entry: Ag2B0.6IrO2.4 | ML-estimated band gap energy | 2.32 electronvolts

entry: CaMgGe2O6 | ML-estimated band gap energy | 5.28 electronvolts

entry: RbEuCl3 | ML-estimated band gap energy | 3.09 electronvolts

entry: CsW3I3Cl4 | ML-estimated band gap energy | 1.89 electronvolts

entry: Nb11(CuO6)5 | ML-estimated band gap energy | 1.13 electronvolts

entry: Cs2VAgSe4 | ML-estimated band gap energy | 1.56 electronvolts

entry: lithium metathiogermanate | ML-estimated band gap energy | 3.05 electronvolts

entry: Bi2Te0.39Se2.61 | ML-estimated band gap energy | 0.36 electronvolts

entry: RuTe2IrO8 (I4_1/amd, no. 141) | ML-estimated band gap energy | 1.19 electronvolts

entry: KEu3I10 | ML-estimated band gap energy | 1.83 electronvolts

entry: La4ICl3O4 | ML-estimated band gap energy | 5.17 electronvolts

entry: Ba2ZnO6 | ML-estimated band gap energy | 2.83 electronvolts

entry: La8Sb1.96Bi0.04S15 | ML-estimated band gap energy | 2.18 electronvolts

entry: Mn2V2O9 | ML-estimated band gap energy | 1.83 electronvolts

entry: AgLiZnSe2 (P-3m1) | ML-estimated band gap energy | 1.05 electronvolts

entry: CuAgZnSnSe4 | ML-estimated band gap energy | 1.10 electronvolts